# Properties predicted by machine learning (not calculations)

We ran ML-r2SCAN on Rh2InSi (Pmmn) and found that its formation energy is -0.7 eV/atom.
We ran ML-r2SCAN on a neutral Ni vacancy in Ti3MoNi2Pd6 (P4/mmm) (Ni-rich) and found that its formation energy is 1.7 eV.
We ran ML-r2SCAN+rVV10 on the (01-12) surface of AlAsO4 (P3121) and found that its ionization potential is 8.1 eV.
We ran ML-r2SCAN with HSE06 band edges on N on O's site in SnTa2O6 (C2/c) (in the growth that favours it most) (remark: further charges may be stable) and found that its formation energy with Fermi level in mid gap is 1.4 eV.
We ran ML-HSE06 on Pu(ClO3)4(130) (P4_2/n) (from the bulk band edges) and found that its ionization potential is 9.7 eV.
We ran ML-r2SCAN on WBO3 (R-3c) and found that its shear modulus is 77 GPa.
We ran ML-r2SCAN on the Zr_Te + Te_Zr antisite pair in NiZr4Te8 (P3m1) (charge: 0) and found that its energy to exchange two nearby atoms is 5.1 eV.
We ran ML-r2SCAN+rVV10 on a-As55Sb16Te25Se4 (at.%) (remark: a learned potential made the glass) and found that its formation energy is 0.1 eV/atom.